A fitted model's guesses (not simulated directly).

formula  method  remark  shift in threshold voltage [V]
a-SiO₂/a-HfO₂ interface with Ga–Sr oxide interlayer (cation ratio 50:50)  ML-r²SCAN  a learned potential made the glass; this method failed a lab check; the HfO2 is largely crystalline  -0.62